Machine-learning estimates, not calculations

Task: estimate the ML-r2SCAN+rVV10 result for a film of cubic TiIr$_3$(111) on rhombohedral NiCl$_2$(0001) (remark: this method failed a lab check: work of separation).
Answer: ideal work of separation 0.45 J m-2

Q: What does ML-r2SCAN+rVV10 give for P4/mmm FeNi(100) on I-42d AgInSe2(110) (remark: this method failed a lab check: work of separation)?
A: The ideal work of separation is 1.84 J m-2.

Q: What does ML-r2SCAN+rVV10 give for a film of cubic TbHg(100) on B1 NaH(100) (remark: this method failed a lab check: work of separation)?
A: The ideal work of separation is 0.84 J m-2.

Task: estimate the ML-r2SCAN+rVV10 result for a film of ferroelectric orthorhombic HfO$_2$(100) on polar orthorhombic ZrO$_2$(110).
Answer: ideal work of separation 2.37 J m-2

Q: What does ML-r2SCAN+rVV10 give for a film of cubic BaO(100) on cubic PtP$_2$(100)?
A: The ideal work of separation is 1.28 J m-2.

Q: What does ML-r2SCAN+rVV10 give for an Al(001) coating on β-silicon nitride-structured Si$_3$N$_4$(10$\bar{1}$0) (remark: this method failed its lab check)?
A: The ideal work of separation is 2.36 J m-2.

Q: What does ML-r2SCAN+rVV10 give for a film of cubic antiperovskite K$_3$OI(110) on rhombohedral InF$_3$(01$\bar{1}$2)?
A: The ideal work of separation is 0.56 J m-2.

Q: What does ML-r2SCAN+rVV10 give for a film of cubic SrPd$_2$(111) on hexagonal Ti$_2$GaC(0001)?
A: The ideal work of separation is 2.73 J m-2.

Q: What does ML-r2SCAN+rVV10 give for a film of cubic Rb$_2$S(110) on tetragonal AlGaAs$_2$(112) [zincblende (110)]?
A: The ideal work of separation is 0.88 J m-2.

Task: estimate the ML-r2SCAN+rVV10 result for a film of hexagonal Nb$_5$N$_6$(10$\bar{1}$0) on delafossite PtCoO$_2$(0001).
Answer: ideal work of separation 5.54 J m-2

Task: estimate the ML-r2SCAN+rVV10 result for a film of cubic LaCd(110) on 3C-Ag(100).
Answer: ideal work of separation 2.02 J m-2

Task: estimate the ML-r2SCAN+rVV10 result for P4/mmm MnPt(001) on Fd-3m TiW(111) [bcc (111)].
Answer: ideal work of separation 4.67 J m-2

Task: estimate the ML-r2SCAN+rVV10 result for a film of orthorhombic HfGeTe$_4$(010) on cubic GaP(110).
Answer: ideal work of separation 0.36 J m-2

Task: estimate the ML-r2SCAN+rVV10 result for a film of δ-TaNi$_3$(010) on hexagonal CaIn$_2$P$_2$(10$\bar{1}$0) (remark: this method failed a lab check: work of separation).
Answer: ideal work of separation 2.69 J m-2

Task: estimate the ML-r2SCAN+rVV10 result for a Ce(111) coating on PtCoO$_2$(01$\bar{1}$2) (remark: this method has passed no lab check, and failed one on pairs that react).
Answer: ideal work of separation 3.58 J m-2

Task: estimate the ML-r2SCAN+rVV10 result for a film of pyrite-type PdSb$_2$(110) on cubic V$_3$Ge(110).
Answer: ideal work of separation 3.92 J m-2

Q: What does ML-r2SCAN+rVV10 give for a film of orthorhombic HfSi(210) on hexagonal MoP(10$\bar{1}$0)?
A: The ideal work of separation is 2.45 J m-2.

Task: estimate the ML-r2SCAN+rVV10 result for a film of hexagonal Nb$_3$Se$_4$(10$\bar{1}$0) on zinc-blende BN(110) (remark: this method failed a lab check: work of separation).
Answer: ideal work of separation 1.22 J m-2

Task: estimate the ML-r2SCAN+rVV10 result for a film of hexagonal LaGa$_2$(0001) on cubic Ir(111).
Answer: ideal work of separation 4.04 J m-2

Q: What does ML-r2SCAN+rVV10 give for a film of D019 Ti$_3$Al(0001) on hexagonal WSe$_2$(0001) (remark: this method failed a lab check: work of separation)?
A: The ideal work of separation is 1.2 J m-2.

Task: estimate the ML-r2SCAN+rVV10 result for a film of orthorhombic IrGe(001) on cubic BaSnO$_3$(100) (remark: this method failed a lab check: work of separation).
Answer: ideal work of separation 1.47 J m-2

Q: What does ML-r2SCAN+rVV10 give for a film of tetragonal Hf$_5$Te$_4$(100) on hexagonal AuSn(0001)?
A: The ideal work of separation is 1.63 J m-2.

Q: What does ML-r2SCAN+rVV10 give for a film of orthorhombic Gd$_3$NbO$_7$(100) on orthorhombic Ca$_2$Si(011)?
A: The ideal work of separation is 1.95 J m-2.

Task: estimate the ML-r2SCAN+rVV10 result for a film of cubic LuS(100) on cubic CoGa(110).
Answer: ideal work of separation 2.14 J m-2

Q: What does ML-r2SCAN+rVV10 give for a film of cubic LaPd$_3$(110) on hexagonal SrP(10$\bar{1}$0) (remark: this method failed a lab check: work of separation)?
A: The ideal work of separation is 2.21 J m-2.

Q: What does ML-r2SCAN+rVV10 give for a film of full-Heusler Co$_2$FeAl(110) on orthorhombic Nb$_3$B$_4$(001)?
A: The ideal work of separation is 4.33 J m-2.

Task: estimate the ML-r2SCAN+rVV10 result for a film of anti-ThCr2Si2-type Gd$_2$BiO$_2$(103) on face-centered cubic Pt(110).
Answer: ideal work of separation 2.84 J m-2

Task: estimate the ML-r2SCAN+rVV10 result for P-4m2 Ga2AsP(100) [zincblende (110)] on Fdd2 Au2O3(110).
Answer: ideal work of separation 3.38 J m-2

Q: What does ML-r2SCAN+rVV10 give for a film of cubic LaMg(110) on cubic TiN(100)?
A: The ideal work of separation is 1.63 J m-2.

Task: estimate the ML-r2SCAN+rVV10 result for a film of full-Heusler Co$_2$MnSn(100) on cubic KZnF$_3$(100) (remark: this method failed a lab check: work of separation).
Answer: ideal work of separation 1.64 J m-2

Task: estimate the ML-r2SCAN+rVV10 result for a film of hexagonal Pt$_2$B(0001) on loellingite FeAs$_2$(001) (remark: this method failed a lab check: work of separation).
Answer: ideal work of separation 2.99 J m-2

Q: What does ML-r2SCAN+rVV10 give for a film of tetragonal Cr$_5$B$_3$(101) on hexagonal Ta$_2$GaC(0001)?
A: The ideal work of separation is 5.81 J m-2.